Estimates, from a fitted model

# ML-estimated dielectric constant; ML-estimated band gap [eV]; ML-estimated bulk modulus [GPa]
TiAl₂Mo₂Cl₆O₆ 6.7 2.34 31.1
Ca₃Fe₂H₁₂O₁₂ 13 2.99 63
TaI₅ 7.6 1.34 11.2
SrTe₂O₇ 14 3.10 95
Si3(SmO3)4 13 6.45 136
AgTa0.69Nb0.31O3 370 2.91 159
DyFeSe₃ 21 0.58 66
Sr₂CuGe₂O₇ 9 2.98 87
HoTiVO6 18 2.93 138
Sr₅Ca₃Ge₉O₂₆ (space group C2/c) 9 4.97 91
PbZr₀.₂₉Ti₀.₇₁O₃ 200 3.78 79
GdGa₃Pb₂O₈ 21 3.60 78
Cs₄Mo₅O₁₇ 9 3.72 22.8
AgGaW₂S₈ (space group C2/m) 11 1.63 38.6
TlAs5 22 0.92 25.5
ZnFe(SiO₃)₂ 9 3.33 130